Surrogate-model predictions

surrogate hybrid DFT (HSE06) gives a Na interstitial defect neighboring a native O interstitial in monoclinic hafnium(IV) oxide a pairing energy ((Na_i–O_i)′ from Na_i^{•} + O_i′′, positive means attraction) of 0.95 eV.

ML-hybrid DFT (HSE06) gives C at the O position neighboring a Cu interstitial defect in wurtzite zinc monoxide a pairing energy ((C_O–Cu_i)^{••••} from C_O^{••} + Cu_i^{••}, positive means attraction) of -0.75 eV.

surrogate hybrid DFT (HSE06) gives Sc at the Si position neighboring Zr at the Si position in alpha-quartz silicon(IV) oxide (space group P3221) a pairing energy (Fermi energy at the valence band edge, positive means attraction) of 0.67 eV.

ML-estimated hybrid DFT (HSE06) gives Se at the O position neighboring Se at the O position in α-aluminum(III) oxide a pairing energy ((Se_O–Se_O)^{••••} from Se_O^{••} + Se_O^{••}, positive means attraction) of -0.05 eV.

ML-hybrid DFT (HSE06) predicts that Mg at the Si position neighboring a Li interstitial defect in 4H-carborundum (space group P63mc) has a pairing energy ((Mg_Si–Li_i)′ from Mg_Si′′ + Li_i^{•}, positive means attraction) of 1.63 eV.

estimated hybrid DFT (HSE06) predicts that In at the Cu position neighboring Li at the Cu position in cuprite (red copper oxide) has a pairing energy (Fermi energy at the conduction band edge, positive means attraction) of 0.07 eV.

estimated hybrid DFT (HSE06) gives C at the O position neighboring S at the O position in baddeleyite (zirconium(IV) oxide) a pairing energy (neutral pair from neutral constituents, positive means attraction) of 1.53 eV.

ML-estimated hybrid DFT (HSE06) gives Mn at the Ga position neighboring a Na interstitial defect in hexagonal gallium mononitride a pairing energy ((Mn_Ga–Na_i)^{••} from Mn_Ga^{•} + Na_i^{•}, positive means attraction) of -0.22 eV.

estimated hybrid DFT (HSE06) predicts that Br at the As position neighboring a Ga-on-As antisite in CuAu-I ordered InGaAs2 (space group P-4m2) (alloy in an ordered configuration) has a pairing energy ((Br_As–Ga_As)^{•} from Br_As^{••} + Ga_As′, positive means attraction) of 0.63 eV.

ML-predicted hybrid DFT (HSE06) predicts that Mo on Ge's site next to P on O's site in rutile GeO2 (space group P42/mnm) has a pairing energy ((Mo_Ge–P_O)′ from Mo_Ge^{×} + P_O′, positive means attraction) of 0.47 eV.

ML-estimated DFT (r2SCAN) predicts that La diffusing interstitially in zircon-type ZrSiO4 (space group I41/amd) (q = +3) has a migration barrier of 1.41 eV.

ML-estimated DFT (r2SCAN) predicts that migration of the Sc_Si–V_Si pair in diamond-cubic elemental silicon (space group Fd-3m) (q = -2) has a migration barrier of 2.08 eV.

surrogate hybrid DFT (HSE06) predicts that a Fe interstitial defect neighboring a Na interstitial defect in anatase titanium(IV) oxide (remark: shallow levels aren't counted) has a (3+/2+) thermodynamic transition level above the valence band edge of 2.29 eV.

ML-predicted hybrid DFT (HSE06) gives Ca at the Zn position neighboring In at the Zn position in cubic zinc monosulfide a pairing energy ((Ca_Zn–In_Zn)^{•} from Ca_Zn^{×} + In_Zn^{•}, positive means attraction) of 0.05 eV.

ML-estimated hybrid DFT (HSE06) predicts that interstitial Be next to interstitial K in BN (space group F-43m) has a pairing energy ((Be_i–K_i)^{•••} from Be_i^{••} + K_i^{•}, positive means attraction) of -1.11 eV.

surrogate hybrid DFT (HSE06) gives N at the O position neighboring a Fe interstitial defect in cubic scandium sesquioxide (remark: shallow levels aren't counted) a (2+/+) thermodynamic transition level above the valence band edge of 1.93 eV.

ML-hybrid DFT (HSE06) predicts that Ti at the Ga position neighboring a K interstitial defect in monoclinic gallium sesquioxide has a pairing energy ((Ti_Ga–K_i)^{••} from Ti_Ga^{•} + K_i^{•}, positive means attraction) of -0.32 eV.

estimated hybrid DFT (HSE06) gives Be at the Ga position neighboring W at the Ga position in zincblende gallium monophosphide (space group F-43m) a pairing energy (Fermi energy at mid-gap, positive means attraction) of 0.39 eV.

estimated DFT (r2SCAN) predicts that migration of the S_O–V_O pair in bixbyite yttrium sesquioxide (space group Ia-3) (q = 0) has a migration barrier of 2.79 eV.

ML-estimated DFT (r2SCAN) gives P diffusing interstitially in tetragonal strontium titanium trioxide (space group I4/mcm) (q = -1) a migration barrier of 1.22 eV.

ML-hybrid DFT (HSE06) predicts that Al on a lattice site neighboring In on a lattice site in germanium-I has a pairing energy (neutral pair from neutral constituents, positive means attraction) of -0.12 eV.

ML-predicted hybrid DFT (HSE06) predicts that Mo on Al's site next to interstitial Cl in wurtzite AlN (space group P63mc) has a pairing energy ((Mo_Al–Cl_i)^{×} from Mo_Al^{•} + Cl_i′, positive means attraction) of 1.73 eV.

estimated hybrid DFT (HSE06) gives Zn at the Mg position neighboring a Li interstitial defect in rocksalt magnesium monoxide a pairing energy (neutral pair from neutral constituents, positive means attraction) of 1.07 eV.

ML-hybrid DFT (HSE06) predicts that C at the O position neighboring a N interstitial defect in bixbyite diindium trioxide (space group Ia-3) (remark: shallow levels aren't counted) has a (3+/+) thermodynamic transition level above the valence band edge of 2.57 eV.